Surrogate-model predictions

BaF2(110)/Fe(110) interface; ML-estimated r2SCAN+rVV10 (remark: this method failed a lab check: a work of adhesion's change between two substrates); work of interfacial separation per unit area 0.5 J/m2
N-terminated MoN(11−20)/Pt(111) interface; ML-estimated r2SCAN+rVV10 (remark: this method has passed no lab check, and failed one on pairs that react); work of interfacial separation per unit area 1.9 J/m2
TiRe(110)/ScSi(111); ML-estimated r2SCAN+rVV10; interface separation energy 4.3 J/m2
ZrSi2(001)/HfMo2(110); ML-estimated r2SCAN+rVV10; interface separation energy 4.3 J/m2
MgPSe3(0001)/Ag2O(100); ML-estimated r2SCAN+rVV10; interface separation energy 0.7 J/m2
tetragonal BaTiO3(100)/InGaN2(100) [wurtzite (11-20)]; ML-estimated r2SCAN+rVV10; interface separation energy 2.6 J/m2
Fm-3m HoN(100) on P-3m1 La2O2S(0001); ML-estimated r2SCAN+rVV10; interface separation energy 1 J/m2
LaBi(100)/Ag(111); ML-estimated r2SCAN+rVV10; interface separation energy 1.3 J/m2
Nb3Ge(111)/Sb2Te2Se(0001); ML-estimated r2SCAN+rVV10 (remark: this method failed a lab check: work of separation); interface separation energy 2.4 J/m2
Sb(0001)/Po(100); ML-estimated r2SCAN+rVV10; interface separation energy 0.5 J/m2
Ta3B2(110)/Ni3Si(111); ML-estimated r2SCAN+rVV10; interface separation energy 4.7 J/m2
P63/mmc C(0001) on Immm RbO(011); ML-estimated r2SCAN+rVV10 (remark: this method failed a lab check: work of separation); interface separation energy 0.3 J/m2
Cu2GeTe3(121)/Al2TiO5(010); ML-estimated r2SCAN+rVV10 (remark: this method failed a lab check: work of separation); interface separation energy 0.4 J/m2
ZrTe5(010)/HoN(100); ML-estimated r2SCAN+rVV10 (remark: this method failed a lab check: work of separation); interface separation energy 0.4 J/m2
V2AlC(0001)/Gd3NbO7(100); ML-estimated r2SCAN+rVV10 (remark: this method failed a lab check: work of separation); interface separation energy 2 J/m2
LaTe(100)/MoGe2(101); ML-estimated r2SCAN+rVV10; interface separation energy 1.9 J/m2
P3121 BeF2(01-11) on P-4m2 InGaP2(100) [zincblende (110)]; ML-estimated r2SCAN+rVV10; interface separation energy 0.5 J/m2
Nb5Si3(100)/WSi2(001); ML-estimated r2SCAN+rVV10; interface separation energy 4.1 J/m2
ScPt(111)/Nb4AlC3(0001); ML-estimated r2SCAN+rVV10; interface separation energy 3.5 J/m2
HfTe2(0001)/LaZn(111); ML-estimated r2SCAN+rVV10; interface separation energy 1.2 J/m2
I4/mcm Ni2B(101) on P6222 NbSi2(10-10); ML-estimated r2SCAN+rVV10; interface separation energy 4.7 J/m2
I4/m Zr5Te4(100) on R-3c PrAlO3(01-12); ML-estimated r2SCAN+rVV10 (remark: this method failed a lab check: work of separation); interface separation energy 0.8 J/m2
TiTc(111)/Ti(0001); ML-estimated r2SCAN+rVV10; interface separation energy 5.2 J/m2
PrPt2(110)/SnWO4(010); ML-estimated r2SCAN+rVV10 (remark: this method failed a lab check: work of separation); interface separation energy 2 J/m2
Pm-3m ScRh3(111) on P6/mmm La10Si8O3(10-10); ML-estimated r2SCAN+rVV10; interface separation energy 3.3 J/m2
Im-3m Mo(110) on Pm-3m MgAu(110); ML-estimated r2SCAN+rVV10; interface separation energy 3.3 J/m2
Cmce CoGe2(201) on R-3m Bi2Te3(0001); ML-estimated r2SCAN+rVV10 (remark: this method failed a lab check: work of separation); interface separation energy 0.6 J/m2
TiAlN2(001) [rock salt (100)]/Hf2S(0001); ML-estimated r2SCAN+rVV10; interface separation energy 3.2 J/m2
AcH2(111)/LiCl(100); ML-estimated r2SCAN+rVV10 (remark: this method failed a lab check: work of separation); interface separation energy 0.5 J/m2
Ia-3 Mg3P2(110) on F-43m NbFeSb(110); ML-estimated r2SCAN+rVV10; interface separation energy 2.2 J/m2
B-terminated W2B(001)/Au(001) interface; ML-estimated r2SCAN+rVV10 (remark: this method has passed no lab check, and failed one on pairs that react); work of interfacial separation per unit area 2.7 J/m2
YZn(100)/Mo3Si(110); ML-estimated r2SCAN+rVV10; interface separation energy 3.9 J/m2